Crystal; Space group; Method; Result
Mg4In15Sn; P4/mmm; ML-r2SCAN meta-GGA; plasma frequency 7.31 eV
La4CoSi12Ir3; P1, triclinic; ML-r2SCAN meta-GGA; plasma frequency 2.66 eV
Mg2AsTe2; P6_3/mmc, hexagonal; ML-r²SCAN+rVV10; plasma frequency 3.37 eV
MgAg2Au5; I4/mmm, tetragonal; ML-r2SCAN meta-GGA; plasma frequency 7.36 eV
Y3Rh9Sn3P2; P-62m, hexagonal; ML-r2SCAN meta-GGA; plasma frequency 2.85 eV
LuSeS; P4/nmm, tetragonal; ML-r2SCAN meta-GGA; plasma frequency 6.24 eV
ZnMg2Sn; Cmcm, orthorhombic; ML-r2SCAN meta-GGA; plasma frequency 5.56 eV
Pt3Pd12Si4; I-43d; ML-r²SCAN, from the Fermi surface; average plasma frequency ωp 2.96 eV
Ni5ZnAl2; Cmmm; ML-r2SCAN meta-GGA; plasma frequency 3.29 eV
PtZn3; P6_3/mmc, hexagonal; ML-r2SCAN meta-GGA; plasma frequency 7.35 eV
ScMg2IrB; P4/mmm; ML-r2SCAN meta-GGA; plasma frequency 4.27 eV
Mg3Zr5; Pmm2, orthorhombic; ML-r2SCAN meta-GGA; plasma frequency 2.37 eV
HfRuB4; Pbam, orthorhombic; ML-r2SCAN meta-GGA; plasma frequency 3.50 eV
Rh12Zn3Ge; P4/mmm, tetragonal; ML-r2SCAN meta-GGA; plasma frequency 4.80 eV
Nb6AsGe2; P-62m; ML-r2SCAN meta-GGA; plasma frequency 3.00 eV
IrPt6Zn; P4/mmm, tetragonal; ML-r2SCAN meta-GGA; plasma frequency 4.74 eV
Y2Ni3PdGa4; P-4m2, tetragonal; ML-r2SCAN meta-GGA; plasma frequency 4.67 eV
CuRu2; Cmcm, orthorhombic; ML-r2SCAN meta-GGA; plasma frequency 5.15 eV
BaCo2Ga9; P6/mmm, hexagonal; ML-r2SCAN meta-GGA; plasma frequency 3.04 eV
Cr5Ge3; P-3m1, trigonal; ML-r2SCAN meta-GGA; Drude plasma frequency calculated with r2SCAN 2.13 eV
Rh2Al3; P-4c2, tetragonal; ML-r²SCAN, from the Fermi surface; average plasma frequency ωp 3.96 eV
Pr2Pd2In; P4/mbm, tetragonal; ML-r2SCAN meta-GGA; plasma frequency 3.59 eV
Hf2Sr4Co3N3; C2/c, monoclinic; ML-r2SCAN meta-GGA; plasma frequency 1.46 eV
HfTa2Sn3; Amm2, orthorhombic; ML-r2SCAN meta-GGA; plasma frequency 3.01 eV